ML estimates for materials that may not exist (not calculations).

Formula	Space group	Method	Formation energy [eV per atom]
KRbLi2Cd2Te4	P3	ML-r2SCAN+rVV10	-1.0
B₄CaCr₃O₁₂	R32	ML-r2SCAN+U	-2.6
As₃In₃SeZn	Cc	ML-r2SCAN+rVV10	-0.4
Al₅Ca₂Hf₃	P-4m2	ML-r²SCAN	-0.3
In₅MgTa₄	P4/mmm	ML-r²SCAN	0.0
LaLiS₂	P2₁/c	ML-r²SCAN	-2.1
As₆Bi₂Sn₃	R3m	ML-r2SCAN+rVV10	0.0
Pt8In	I4/mmm	ML-r²SCAN	-0.2
HfNbAl2Ga28	P-6m2	ML-r²SCAN	0.0
Au₆Mg₂P₁₇Si₃	R-3m	ML-r²SCAN	-0.2
InKS₂	R-3m	ML-r²SCAN	-1.1
Al2Re3Ru	R-3m	ML-r²SCAN	-0.1
Rb₄Zr₆P₄H₃C₈Cl₁₉	P6₃mc	ML-r2SCAN+rVV10	-1.5
ScZn₂	I4/mmm	ML-r²SCAN	-0.3
Fe₂LaSb₃Y₄	C2/c	ML-r²SCAN	-0.8
Bi₁₆O₄₀S₇Se	P1	ML-HSE06	-1.2
Fe₁₆Ga₃Ni₉	P6/mmm	ML-r²SCAN	-0.1
C₂Co₂N₃Y₃	I4/mmm	ML-r²SCAN	-1.0
ordered Ba₀.₅Sr₀.₅Er	F-43m	ML-r²SCAN	0.2
La₄NiPt₂	C2/m	ML-r²SCAN	-0.8
Au₇Ca₃Ge₄	Imm2	ML-r²SCAN	-0.5
CaO₃W	C2/c	ML-r2SCAN+U	-2.6
HfMgNa₂O₄	P2/m	ML-r2SCAN+U	-2.9
ErNa₃O₈V₂	P2₁/c	ML-r²SCAN	-2.8